Crystal & Symmetry & System & Theory & Remark & IP [eV] \\
\hline
MgCr2HfS6 & R3 & (11-20) surface, from the bulk band edges & ML-r2SCAN+rVV10 & - & 6.36 \\
Ba4CdSi3Sb12P2 & I-42d & (110) surface, from the bulk band edges & ML-r2SCAN+rVV10 & - & 4.29 \\
AgInO2 & R-3m & (01-12) surface, from the bulk band edges & ML-r2SCAN+U & - & 5.68 \\
Ra3Sn2O7 & I4/mmm & (001) slab, from the bulk band edges & ML-DFT-r2SCAN & - & 3.81 \\
Ba6N3IBr2 & P-3m1 & (0001) slab, from the bulk band edges & ML-r2SCAN+rVV10 & - & 4.95 \\
LiBe2AlSe4 & I-4 & (102) slab, from the bulk band edges & ML-DFT-r2SCAN & - & 6.26 \\
CdPt2F6 & P2_1/c & (010) slab, from the bulk band edges & ML-r2SCAN+U & - & 7.04 \\
double perovskite Ca2ScSbO6 & - & (010) slab, from the bulk band edges & ML-r2SCAN+U & - & 7.12 \\
Ca6Cd2Te7S & P1 & (011) surface, from the bulk band edges & ML-r2SCAN+rVV10 & - & 5.34 \\
VO(NbO4) & P4/n & (001) slab, from the bulk band edges & ML-r2SCAN+rVV10 & - & 8.78 \\
Li2BaTa2O7 & I4/mmm & (312) slab, from the bulk band edges & ML-DFT-HSE06 & - & 6.68 \\
ErLuZn2Sb2O2 & P-1 & (10-4) slab, from the bulk band edges & ML-DFT-r2SCAN & 4f levels left out & 3.94 \\
CuHfMoS4 & Imma & (011) slab, from the bulk band edges & ML-DFT-HSE06 & - & 4.84 \\
tin(II) sulfide & Pmn2_1 & (130) slab, from the bulk band edges & ML-DFT-HSE06 & - & 4.91 \\
Rb2CrTiF8 & P-1 & (010) surface, from the bulk band edges & ML-DFT-HSE06 & - & 4.47 \\
La2IBr5 & Pm & (102) slab, from the bulk band edges & ML-r2SCAN+rVV10 & - & 7.01 \\
MgSnO3 & R-3 & (0001) surface, from the bulk band edges & ML-DFT-HSE06 & - & 6.99 \\
HfSnO4 & Pnc2 & (010) slab, from the bulk band edges & ML-DFT-r2SCAN & - & 8.26 \\
BaTiP2O8 & P-3m1 & (01-14) slab, from the bulk band edges & ML-DFT-r2SCAN & - & 7.84 \\
PdH2Se4O14 & P2_1/c & (001) slab, from the bulk band edges & ML-DFT-HSE06 & - & 8.75 \\
Ba3In2P4 & Pnnm & (100) slab, from the bulk band edges & ML-DFT-HSE06 & - & 3.34 \\
Na10Li5I6N3 & Immm & (011) slab, from the bulk band edges & ML-DFT-HSE06 & - & 4.06 \\
SrCaGa4O8 & Imm2 & (001) slab, from the bulk band edges & ML-DFT-r2SCAN & - & 6.59 \\
BaVO3 & P2_1/m & (100) slab, from the bulk band edges & ML-DFT-HSE06 & - & 4.17 \\
Sr3InP3 & Pnma & (101) slab, from the bulk band edges & ML-r2SCAN+rVV10 & - & 2.71 \\
Zr2N2O & P-3m1 & (01-11) slab, from the bulk band edges & ML-DFT-r2SCAN & - & 5.05 \\
RaAu2SnS4 & Cc & (010) slab, from the bulk band edges & ML-DFT-HSE06 & - & 5.74 \\
iridium tetraiodide & Pbca & (111) slab, from the bulk band edges & ML-DFT-HSE06 & - & 6.26 \\
Rb3Ta3O6(BO3)2 & P-62m & (30-31) slab, from the bulk band edges & ML-DFT-r2SCAN & - & 6.36 \\
Nb2Mo3O14 & Pm & (100) slab, from the bulk band edges & ML-DFT-r2SCAN & - & 8.34 \\
Lu4TiO8 & C2/m & (11-2) slab, from the bulk band edges & ML-DFT-HSE06 & - & 7.04 \\
Mg5Zn4Cd6S15 & P2_1/m & (102) slab, from the bulk band edges & ML-r2SCAN+rVV10 & - & 6.31 \\